# Approximate values from a learned model for materials that may not exist (not first-principles results)

| crystal | functional | interface energy [J/m2] |
|---|---|---|
| VIr on ZnSe(110) | ML-r2SCAN | 1.46 |
| AlGaSb2(001)/Nb2Se3 interface | ML-r2SCAN | 0.58 |
| LaS on AlGaN2(000-1) | ML-r2SCAN | 1.34 |
| RhSn2 on Si(111), with segregated As | ML-r2SCAN | 0.47 |